| crystal | space group | system | functional | remark | result |
|---|---|---|---|---|---|
| Li2FeGaO4 | P2/m | interstitial O | ML-r2SCAN with HSE06 band edges | further charges may be stable | transition level above valence band (+1/0) 1.0 eV |
| ScB12/Si(111) contact, with segregated W | - | - | ML-r2SCAN with HSE06 band edges | this method failed a lab check | electron barrier 0.4 eV |
| TiFr2Cl6 | Fm-3m, #225 | - | ML-r2SCAN+rVV10 | - | hole mass 2.8 m_e |
| V4AsPN2 | P-6m2, #187 | (11-24)-oriented surface | ML-DFT-r2SCAN | - | work function 4.1 eV |
| BeTiSr3As2O11 | R3, #146 | - | ML-DFT-r2SCAN | - | bulk modulus 119 GPa |
| NbSnInO6 | P42nm, #102 | - | ML-DD-r2SCANH with spin-orbit coupling | - | estimated band gap 4.4 eV |
| Pd7CuTa2SeS8 | P2/m, #10 | - | ML-DFT-r2SCAN | - | shear modulus 27 GPa |
| Sb6H10FN3 | Amm2, #38 | - | ML-r2SCAN+rVV10 | - | mean electron effective mass 0.3 electron masses |
| Ir3La8AsTe4 | P2/m, #10 | - | ML-r2SCAN+rVV10 | - | plasma frequency 2.1 eV |
| Mg30YNaO32 | P4/mmm, #123 | - | ML-DFT-r2SCAN | - | hole mass 4 m_e |
| Ga2MgGeN4 | I-42m, #121 | nitrogen vacancy | ML-DFT-HSE06 | further charges may be stable | transition level above valence band (+1/0) 2.9 eV |
| β-Ga2O3/β-AlGaO3 heterojunction, coherently strained to (001)-oriented β-In0.25Ga1.75O3 | - | - | an ML model of a dielectric-dependent hybrid + SOC | this method failed a lab check | electron barrier from the first layer into the second 0.9 eV |